These calculated values have been blurred a little, so none is exact

At the approximate HSE06 level, V_Si-mediated P_Si diffusion in 4H-SiC (P63mc) (+1 charge state) (remark: The program warned of excitonic_instability at the lowest form or on the highest hop, so an electronic state may not be the lowest; At the highest saddle the closed shell isn't the lowest electronic state; If the spin changes on the way, to 2 unpaired electrons, the barrier in r2SCAN could be as low as 5.53 eV; If the spin changes on the way, to 2 unpaired electrons, the barrier in HSE06 could be as low as 6.24 eV) shows a migration barrier within the (0 0 1) plane of 7.07 eV. At the approximate HSE06 level, the hydrogen-vacancy pair (H_i–V_Hf) in o-HfO2 (Pca21) (remark: v_Hf–H_i(-5) may not be converged) shows an ε(3-/5-) − Ev of 4.92 eV. According to approximate HSE06, Mg on In's site next to a vacancy of In in bixbyite In2O3 (Ia-3) (remark: Mg_In–v_In(+2) can rearrange into a lower defect; the host may rearrange around Mg_In–v_In(+2); v_In(+2) can rearrange into a lower defect; the host may rearrange around v_In(+2)) has an E_bind for (Mg_In-V_In)^{••} from Mg_In^{×} + V_In^{••} (> 0 is attractive) of 1.09 eV. At the approximate HSE06 level, Nb on W's site next to O on Se's site in 2H-WSe2 (P63/mmc) shows an ε(0/-) − Ev of 0.54 eV. According to approximate r²SCAN, diffusion of interstitial zinc in ordered zincblende Si0.5Ge0.5 (F-43m) (+2 charge state) has an energy barrier for three-dimensional migration of 0.29 eV. According to approximate HSE06, the gallium-copper pair (Ga_As–Cu_Ga) in GaAs (remark: Cu_Ga–Ga_As can rearrange into a lower defect) has an E_bind for (Cu_Ga-Ga_As)′′ from Cu_Ga′ + Ga_As′ (> 0 is attractive) of 0.99 eV. According to approximate r²SCAN, diffusion of interstitial silver in zircon-type ZrSiO4 (I41/amd) (+1 charge state) has a ΔEm ([0 0 1] direction) of 0.43 eV. According to approximate HSE06, the silicon-gallium pair (Si_Al–Ga_Al) in AlN has an E_bind for (Ga_Al-Si_Al)′ from Ga_Al^{×} + Si_Al′ (> 0 is attractive) of -0.02 eV. According to approximate HSE06, the germanium-carbon pair (Ge_Zr–C_O) in m-ZrO2 has an Ec − ε(2+/2-) of 2.05 eV. At the approximate HSE06 level, Ga on Hf's site next to a vacancy of O in HfZrO4 (Pc) (an ordered alloy) shows an E_bind for (Ga_Hf-V_O)^{•} from Ga_Hf′ + V_O^{••} (> 0 is attractive) of 1.07 eV. At the approximate HSE06 level, the manganese-lithium pair (Mn_Ga–Li_Ga) in GaN shows an ε(-/2-) − Ev of 2 eV. At the approximate HSE06 level, the vacancy-magnesium pair (V_O–Mg_Ga) in β-Ga2O3 shows an E_bind for (Mg_Ga-V_O)′ from Mg_Ga′ + V_O^{×} (> 0 is attractive) of 0.56 eV. According to approximate HSE06, the hafnium-germanium pair (Hf_Si–Ge_Si) in β-Si3N4 (P63/m) (remark: some electrons of Hf_Si(-2) may be the host's own) has an E_bind for EF at the CBM (> 0 is attractive) of -1.42 eV. At the approximate r²SCAN level, diffusion of interstitial silver in rutile TiO2 (P42/mnm) (+1 charge state) shows a ΔEm ([0 0 1] direction) of 0.79 eV. At the approximate HSE06 level, the tin-arsenic pair (Sn_C–As_C) in diamond (C) (remark: As_C–Sn_C(0) may not be converged) shows an E_bind for (As_C-Sn_C)^{×} from As_C^{×} + Sn_C^{×} (> 0 is attractive) of -2.57 eV. At the approximate HSE06 level, diffusion of interstitial zinc in α-quartz SiO2 (P3221) (neutral) shows a ΔEm ([0 0 1] direction) of 0.09 eV. At the approximate r²SCAN level, diffusion of interstitial fluorine in tetragonal SrTiO3 (I4/mcm) (+1 charge state) (remark: r2SCAN's barrier changed by +0.56 eV from the smaller supercell to the larger, so it may not be converged in the cell's size; At the highest saddle the closed shell isn't the lowest electronic state) shows an energy barrier for three-dimensional migration of 2.34 eV. At the approximate HSE06 level, the hydrogen-silicon pair (H_i–Si_La) in hexagonal La2O3 shows an E_bind for (Si_La-H_i)^{••} from Si_La^{•} + H_i^{•} (> 0 is attractive) of 0.48 eV. At the approximate HSE06 level, Pt on Si's site next to Sb on Si's site in diamond cubic Si (Fd-3m) shows an E_bind for (Pt_Si-Sb_Si)^{×} from Pt_Si′ + Sb_Si^{•} (> 0 is attractive) of 0.79 eV. At the approximate HSE06 level, the nitrogen-hafnium pair (N_O–Hf_Al) in sapphire (Al2O3) shows an E_bind for EF at midgap (> 0 is attractive) of 0.91 eV. According to approximate HSE06, the vacancy-nitrogen pair (V_O–N_O) in Si2N2O (Cmc21) has an E_bind for neutral pair from neutral constituents (> 0 is attractive) of -0.4 eV. At the approximate HSE06 level, Al on Zn's site next to interstitial H in wurtzite ZnO (P63mc) shows an E_bind for neutral pair from neutral constituents (> 0 is attractive) of -0.4 eV. At the approximate HSE06 level, a vacancy of Ga next to a vacancy of P in zinc-blende GaP (F-43m) shows an ε(0/2-) − Ev of 0.3 eV. At the approximate HSE06 level, the rhenium-phosphorus pair (Re_Mo–P_S) in 2H-MoS2 (remark: the donor level of Re_Mo is probably too deep) shows an E_bind for (P_S-Re_Mo)^{×} from P_S′ + Re_Mo^{•} (> 0 is attractive) of 0.7 eV. At the approximate HSE06 level, the nitrogen-aluminum pair (N_Ge–Al_Ge) in Ge shows an ε(0/2-) − Ev of 0.61 eV. At the approximate HSE06 level, Be on Al's site next to Be on Al's site in zinc-blende AlAs (F-43m) shows an ε(-/2-) − Ev of 0.07 eV. According to approximate HSE06, the titanium-phosphorus pair (Ti_Hf–P_Si) in hafnon (HfSiO4) has an ε(2-/3-) − Ev of 6.01 eV. At the approximate HSE06 level, the hydrogen-hydrogen pair (H_i–H_i) in MgO shows an E_bind for (H_i-H_i)′′ from H_i′ + H_i′ (> 0 is attractive) of 0.2 eV. At the approximate HSE06 level, the niobium-gallium pair (Nb_Sn–Ga_Sn) in rutile SnO2 (P42/mnm) shows an E_bind for EF at the CBM (> 0 is attractive) of 0.52 eV. At the approximate HSE06 level, the strontium-magnesium pair (Sr_La–Mg_Al) in rhombohedral LaAlO3 (R-3c) (remark: the host may rearrange around Mg_Al–Sr_La(+1)) shows an E_bind for (Mg_Al-Sr_La)^{•} from Mg_Al^{•} + Sr_La^{×} (> 0 is attractive) of 0.66 eV. According to approximate HSE06, the silicon-selenium pair (Si_In–Se_P) in InP has an E_bind for (Se_P-Si_In)^{••} from Se_P^{•} + Si_In^{•} (> 0 is attractive) of -0.54 eV. At the approximate r²SCAN level, V_Rh-mediated Mg_Rh diffusion in Rh shows an energy barrier for three-dimensional migration of 2.29 eV.